# Properties predicted by machine learning (not first-principles results)

SrZr0.25Hf0.75O3/BaTiO3 on PrScO3(001) was studied in an ML model of a dielectric-dependent hybrid + SOC (remark: this method failed a lab check), where its band offset CBM(BaTiO3) − CBM(SrZr0.25Hf0.75O3) equals -2.23 eV.
Within ML-r²SCAN, quasi-harmonic to first order, Ga2 O3 Zr1 [P-62m, #189] is found to have a r2SCAN-calculated average linear thermal expansivity at T = 300 K of 14.1 ×10⁻⁶ K⁻¹.
Within ML-DFT-r2SCAN, B2 Re1 W1 [I41md, #109] is found to have a G of 185 GPa.
Within ML-DFT-r2SCAN, a neutral N vacancy in C1 N2 Si4 [C2/m, #12] (N-rich) is found to have an energy of formation of 4.48 eV.
Within ML-r²SCAN+rVV10, P5 Rb1(011) [Pmc21, #26] (from the bulk band edges) is found to have a valence band maximum below the vacuum level of 4.32 eV.
the sinoite-type Si2N2O(110)–RuAl(110) interface was studied in ML-r²SCAN+rVV10 with HSE06 band edges, where its Schottky barrier height for electrons equals 4.14 eV.
Within ML-DFT-r2SCAN, Co8 Sn1 [I4/mmm, #139] is found to have a predicted band gap of 0.00 eV.
Ba3 Ge2 Zn2 [Immm, #71] was studied in ML-DFT-r2SCAN, where its formation enthalpy equals -0.52 eV/atom.
Within ML-r²SCAN+rVV10, the (331) surface of Zn4TeSe3 [P-43m] is found to have a specific surface energy of 0.66 J/m2.
Br2 Ge2 Sr1(001) [I4/mmm, #139] was studied in ML-DFT-r2SCAN, where its specific surface energy equals 0.10 J/m2.
Within ML-r²SCAN+D4, Ca4 Cl4 I4 S3 Te3 [P1, #1] is found to have a bulk modulus B of 14.4 GPa.
amorphous Al54Ga46 oxynitride with 37% N was studied in ML-DFT-HSE06 (remark: a learned potential made the glass), where its predicted Eg including tail states equals 3.47 eV.
Mg1 Se1 Te1 Zn1(110) [Pna21, #33] was studied in ML-DFT-r2SCAN, where its valence band maximum below the vacuum level equals 6.02 eV.
Li replacing Mg in Mg1 N2 Sn1 [I-42d, #122] was studied in ML-r²SCAN with HSE06 band edges (remark: further charges may be stable), where its (0/-1) charge transition level above the VBM equals 0.78 eV.
Within ML-DD-RSH-CAM, P on Se's site in GeAsSe [Pnna] (remark: further charges may be stable) is found to have a (0/-1) charge transition level above the VBM of 1.24 eV.
Within ML-HSE06 + SOC, the In0.625Ga0.375As0.1875P0.8125–InAsSb (12.5% Sb) heterointerface on a (001) InAs substrate (remark: this method failed a lab check) is found to have a band offset CBM(InAs0.875Sb0.125) − CBM(In0.625Ga0.375As0.1875P0.8125) of -0.38 eV.
C13H14MnNO3 [C2, #5] was studied in ML-r²SCAN+rVV10, where its G equals 5.4 GPa.
Within ML-DFT-r2SCAN, the (110) surface of LaNi2Co3 [Cmcm] is found to have a specific surface energy of 1.66 J/m2.
Within ML-r²SCAN+rVV10, the TiSi2(001) (C54 type)–Rh(111) interface (remark: this method failed a lab check) is found to have a work of interfacial separation per unit area of 5.18 J/m2.
Within ML-r²SCAN+rVV10, Hf0.59Al0.41O0.72N0.72 glass (remark: a learned potential made the glass) is found to have an elastic modulus (E) of 170 GPa.
Within ML-DFT-r2SCAN, Ba1 Cl1 F1 [P4/nmm, #129] is found to have an effective mass of a hole (m*h) of 3.3 m₀.
Gd7 N8 Y1 [Cm, #8] was studied in ML-DFT-r2SCAN, where its mean linear CTE at 300 K equals 9.0 ×10⁻⁶ K⁻¹.
Ge1 La8 O26 Si5 Sr2 [P1, #1] was studied in ML-DFT-r2SCAN, where its predicted band gap equals 5.13 eV.
Al2 As2 Mg1 Te1 [Cmc21, #36] was studied in ML-DFT-r2SCAN, where its effective mass of a hole (m*h) equals 0.82 m₀.